Learned estimates of DFT results (not first-principles results):

Calculations on Y₂InCo₅Ir (P4̄) with ML-r2SCAN meta-GGA yield a reflectivity for light of wavelength 633 nm of 59 %.
Calculations on ZrHf2Zn3 (P4332) with ML-r2SCAN meta-GGA yield a reflectivity for light of wavelength 633 nm of 56 %.
Calculations on ordered Si₀.₈₇₅Sn₀.₁₂₅ (Imma) with ML-r2SCAN meta-GGA yield a reflectivity for light of wavelength 633 nm of 42 %.
With ML-r2SCAN+rVV10, we obtain for InRh₄Te₈ (F4̄3m) a reflectivity for light of wavelength 633 nm of 44 %.
With ML-r2SCAN meta-GGA, we obtain for NbCdP (Pnma) a reflectivity for light of wavelength 633 nm of 50 %.
Calculations on SrAg₂Zn₂ (F4̄3m) with ML-r2SCAN meta-GGA yield a reflectivity for light of wavelength 633 nm of 79 %.
With ML-r2SCAN meta-GGA, we obtain for ordered Co₃Ge₀.₅Si₀.₅ (Pmmn) a reflectivity for light of wavelength 633 nm of 61 %.
With ML-r2SCAN meta-GGA, we obtain for Y2PdZn (P4/mmm) a reflectivity for light of wavelength 633 nm of 54 %.
Calculations on MnCu₄Mg₅ (P4/mmm) with ML-r2SCAN meta-GGA yield a reflectivity for light of wavelength 633 nm of 74 %.
With ML-r2SCAN meta-GGA, we obtain for NiRh₃Ge (Cmcm) a reflectivity for light of wavelength 633 nm of 66 %.
With ML-r2SCAN meta-GGA, we obtain for YHf₃Zr₂C₆ (C2/m) a reflectivity for light of wavelength 633 nm of 47 %.
With ML-r2SCAN meta-GGA, we obtain for Au₇Ru (Fm3̄m) a reflectivity for light of wavelength 633 nm of 72 %.
With ML-r2SCAN meta-GGA, we obtain for Pd₂PtAu (R3m) a reflectivity for light of wavelength 633 nm of 70 %.
Calculations on Sr₂RhZn₂ (C2/m) with ML-r2SCAN meta-GGA yield a reflectivity for light of wavelength 633 nm of 55 %.
Calculations on TbMg2Cu3 (P63/mmc) with ML-r2SCAN meta-GGA yield a reflectivity for light of wavelength 633 nm of 70 %.
With ML-r2SCAN meta-GGA, we obtain for RhIrPt₂ (P4mm) a reflectivity for light of wavelength 633 nm of 80 %.